A machine-learned model estimated all of the following values to approximate the stated functional; they are not calculations or measurements. Some random noise has been added.

The estimated HSE06 number for the pairing energy (isolated defects minus complex) for neutral defects of the (Sᵢ + Cᵢ) complex in θ-Al₂O₃ (C2/m, No. 12) is 2.5 eV.
With the estimated HSE06 functional, the binding energy (positive if they attract) (between neutral defects) for Cl on O's site next to N on O's site in rutile GeO2 (P42/mnm) works out to about 2.3 eV.
Entry for the vacancy–rhenium complex (V(Te)–Re(Cd)) in zinc-blende CdTe (F-43m, no. 216): estimated HSE06 E_bind for neutral defects (energy cost of separating the pair) = 0.3 eV.
The entry for a pair made of arsenic replacing zinc and arsenic replacing zinc (AsZn–AsZn) in B4 ZnO records the estimated HSE06 binding energy (> 0 is attractive) for neutral pair from neutral constituents as 1.91 eV.
If estimated HSE06 is used for the $\mathrm{Ni_{La}}$–$\mathrm{Ag_{i}}$ center in A-lanthanum sesquioxide, the resulting binding energy (neutral pair from neutral constituents, positive if bound) is about 2.3 eV.
We report the estimated HSE06 pair binding energy (neutral pair from neutral constituents, energy cost of separating the pair) for a vacancy of B next to interstitial Pt in cubic BAs (F-43m) as about 4.7 eV.
The estimated HSE06 value of the binding energy (neutral pair relative to its separate neutral parts, positive if bound) for an added lithium atom on top of the layer directly beside substitutional carbon on the S site in ML WS2 is 2.23 eV.
Modelling H(O)–Sb(O) in cuprite (red copper oxide) with estimated HSE06, one finds that the binding energy (positive if they attract) (between neutral defects) is about 0.16 eV.
As for an interstitial molybdenum atom neighboring a phosphorus-on-oxygen substitution (Mo_i–P_O) in rutile SnO2 (#136), the binding energy (positive if they attract) (between neutral defects) with estimated HSE06 comes out at 3.1 eV.
Estimated HSE06 pairing energy for neutral pair from neutral constituents (energy released on pairing) for the F-P pair (F_i–P_Sb) in zinc blende GaSb: 0.8 eV.
